Estimated by a model fitted to DFT

With ML-estimated r²SCAN+rVV10, we obtain for Fm-3m Ir(110) on Fm-3m ErSb(100) a W<sub>sep</sub> of 3.2 J/m².

With ML-estimated r²SCAN+rVV10, we obtain for cubic ZrN (100) with a cubic Ta<sub>3</sub>Al<sub>2</sub>C (100) overlayer a W<sub>sep</sub> of 3.5 J/m².

With ML-estimated r²SCAN+rVV10, we obtain for orthorhombic SrSn (111) with a cubic Ir (100) overlayer a W<sub>sep</sub> of 3.4 J/m².

Calculations on hexagonal LaBr<sub>3</sub> (11-20) with a cubic RbCl (100) overlayer with ML-estimated r²SCAN+rVV10 yield a W<sub>sep</sub> of 0.2 J/m².

Calculations on hexagonal CdS (10-10) with a hexagonal Pd<sub>2</sub>Si (10-10) overlayer with ML-estimated r²SCAN+rVV10 (remark: this method failed a lab check: work of separation) yield a W<sub>sep</sub> of 1.1 J/m².

Calculations on orthorhombic BeSiN<sub>2</sub> (010) with a C15 YNi<sub>2</sub> (110) overlayer with ML-estimated r²SCAN+rVV10 (remark: this method failed a lab check: work of separation) yield a W<sub>sep</sub> of 2.7 J/m².

With ML-estimated r²SCAN+rVV10, we obtain for P63/mmc Zr3Al3C5(0001) on Fm-3m YP(100) a W<sub>sep</sub> of 1.6 J/m².

Calculations on P-6m2 MoP(10-11) on P63/mmc Hf(10-11) with ML-estimated r²SCAN+rVV10 yield a W<sub>sep</sub> of 4.5 J/m².

Calculations on pyrite-type PdSb<sub>2</sub> (111) with a CrB-type TaB (111) overlayer with ML-estimated r²SCAN+rVV10 yield a W<sub>sep</sub> of 3 J/m².

Calculations on orthorhombic TlF<sub>3</sub> (010) with a cubic ZrN (100) overlayer with ML-estimated r²SCAN+rVV10 (remark: this method failed a lab check: work of separation) yield a W<sub>sep</sub> of 5.8 J/m².

Calculations on Tl (0001) bonded to ZnWO<sub>4</sub> (010) with ML-estimated r²SCAN+rVV10 (remark: this method failed a lab check: a work of adhesion's change between two substrates) yield a W<sub>sep</sub> of 0.5 J/m².

Calculations on half-Heusler YPtSb (100) with a bcc Na (100) overlayer with ML-estimated r²SCAN+rVV10 (remark: this method failed a lab check: work of separation) yield a W<sub>sep</sub> of 0.9 J/m².

Calculations on Chevrel-phase Mo<sub>3</sub>Te<sub>4</sub> (10-11) with a monoclinic Pt<sub>6</sub>Si<sub>5</sub> (001) overlayer with ML-estimated r²SCAN+rVV10 yield a W<sub>sep</sub> of 1.3 J/m².

Calculations on Im-3m K(111) on C2221 Y3TaO7(110) with ML-estimated r²SCAN+rVV10 (remark: this method failed a lab check: work of separation) yield a W<sub>sep</sub> of 0.6 J/m².

Calculations on cubic MnO (100) with a cubic CoSi (100) overlayer with ML-estimated r²SCAN+rVV10 (remark: this method failed a lab check: work of separation) yield a W<sub>sep</sub> of 1.9 J/m².

With ML-estimated r²SCAN+rVV10, we obtain for tetragonal PrSF (001) with a tetragonal Mn<sub>2</sub>Au (001) overlayer (remark: this method failed a lab check: work of separation) a W<sub>sep</sub> of 1.4 J/m².

Calculations on hexagonal Tm (0001) with a C15 YRh<sub>2</sub> (111) overlayer with ML-estimated r²SCAN+rVV10 yield a W<sub>sep</sub> of 3.4 J/m².

Calculations on NiAl (110) bonded to NaTaO<sub>3</sub> (120) with ML-estimated r²SCAN+rVV10 (remark: this method failed a lab check: a work of adhesion's change between two substrates) yield a W<sub>sep</sub> of 0.8 J/m².

Calculations on rhombohedral InBO<sub>3</sub> (10-14) with a monoclinic ScTaO<sub>4</sub> (010) overlayer with ML-estimated r²SCAN+rVV10 yield a W<sub>sep</sub> of 1 J/m².

With ML-estimated r²SCAN+rVV10, we obtain for trigonal CaCd<sub>2</sub>P<sub>2</sub> (10-11) with a rhombohedral YOF (0001) overlayer a W<sub>sep</sub> of 0.4 J/m².

Calculations on monoclinic HfS<sub>3</sub> (001) with an orthorhombic Ca<sub>2</sub>SiO<sub>4</sub> (010) overlayer with ML-estimated r²SCAN+rVV10 yield a W<sub>sep</sub> of 0.4 J/m².

With ML-estimated r²SCAN+rVV10, we obtain for orthorhombic Ru<sub>5</sub>Si<sub>3</sub> (010) with a L12 NbRh<sub>3</sub> (100) overlayer a W<sub>sep</sub> of 4.9 J/m².

Calculations on P4/nmm ZrSiS(001) on P63/mmc Er(10-10) with ML-estimated r²SCAN+rVV10 yield a W<sub>sep</sub> of 2.2 J/m².

With ML-estimated r²SCAN+rVV10, we obtain for Pt<sub>3</sub>Sn (111) bonded to β-silicon nitride-type Si<sub>3</sub>N<sub>4</sub> (10−10) (remark: this method failed its lab check) a W<sub>sep</sub> of 2.2 J/m².